* amorphous Si47Al44P9 oxide: ML-r2SCAN+rVV10 (remark: a learned potential made the glass) density 2.5 g/cc
* amorphous Ba₁₆.₄Ta₁₂.₆Al₉.₂O₆₁.₈: ML-r2SCAN+rVV10 (remark: a learned potential made the glass) density 5.8 g/cc
* amorphous Si59B28Fe13 oxide: ML-r2SCAN+rVV10 (remark: a learned potential made the glass) density 2.4 g/cc
* amorphous AgAsSe (atomic ratio Ag:As:Se = 20:21:59): ML-r2SCAN+rVV10 (remark: a learned potential made the glass) density 5.5 g/cc
* amorphous SnSiTeS (atomic ratio Sn:Si:Te:S = 12:45:37:6): ML-r2SCAN+rVV10 (remark: a learned potential made the glass) density 4.3 g/cc
* amorphous AlSiTeS (atomic ratio Al:Si:Te:S = 11:6:49:34): ML-r2SCAN+rVV10 (remark: a learned potential made the glass) density 4.3 g/cc
* amorphous Si61Al25Li14 oxide: ML-r2SCAN+rVV10 (remark: a learned potential made the glass) density 2.4 g/cc
* amorphous Sn₂₁.₇Ge₁₁.₇O₆₆.₇: ML-r2SCAN+rVV10 (remark: a learned potential made the glass) density 5.8 g/cc
* amorphous Hf₂₄.₂La₇.₃Si₃.₁O₆₅.₅: ML-r2SCAN+rVV10 (remark: a learned potential made the glass) density 8.1 g/cc
* amorphous PbGeAsSb (atomic ratio Pb:Ge:As:Sb = 23:13:24:40): ML-r2SCAN+rVV10 (remark: a learned potential made the glass) density 6.7 g/cc
* amorphous Sn45Ga46In9 oxide: ML-r2SCAN+rVV10 (remark: a learned potential made the glass) density 6.1 g/cc
* amorphous BiLiS (atomic ratio Bi:Li:S = 15:12:73): ML-r2SCAN+rVV10 (remark: a learned potential made the glass) density 3.4 g/cc
* amorphous B₃₅.₇Ca₅.₃O₅₈.₉: ML-r2SCAN+rVV10 (remark: a learned potential made the glass) density 2.2 g/cc
* amorphous Si₂₃.₈Al₈B₃.₄Mg₃.₁O₄₉.₃N₁₂.₃: ML-r2SCAN+rVV10 (remark: a learned potential made the glass) density 2.6 g/cc
* amorphous GeSeS (atomic ratio Ge:Se:S = 25:43:32): ML-r2SCAN+rVV10 (remark: a learned potential made the glass) density 3.5 g/cc
* amorphous As15Se55Te30: ML-r2SCAN+rVV10 (remark: a learned potential made the glass) density 4.9 g/cc
* amorphous SnGeTeSe (atomic ratio Sn:Ge:Te:Se = 29:33:12:26): ML-r2SCAN+rVV10 (remark: a learned potential made the glass) density 5.5 g/cc
* amorphous CaTiMg (atomic ratio Ca:Ti:Mg = 74:16:10): ML-r²SCAN (remark: a learned potential made the glass) density 2.0 g/cc
* amorphous GeTeS (atomic ratio Ge:Te:S = 4:46:50): ML-r2SCAN+rVV10 (remark: a learned potential made the glass) density 4.2 g/cc
* amorphous La₁₁.₁Hf₁₀.₄Zr₁₀.₄B₃.₉O₆₄.₂: ML-r2SCAN+rVV10 (remark: a learned potential made the glass) density 6.6 g/cc
* amorphous Y56Hf44 oxynitride with 55% N: ML-r2SCAN+rVV10 (remark: a learned potential made the glass) density 7.1 g/cc
* amorphous S73Mg20Hf7 oxide: ML-r2SCAN+rVV10 (remark: a learned potential made the glass) density 3.1 g/cc
* amorphous Si₁₅.₃W₁₃.₅O₇₁.₂: ML-r2SCAN+rVV10 (remark: a learned potential made the glass) density 4.0 g/cc
* amorphous Hf₁₅.₉Zr₇.₃Ta₅.₃Al₄.₇O₆₆.₈: ML-r2SCAN+rVV10 (remark: a learned potential made the glass) density 7.7 g/cc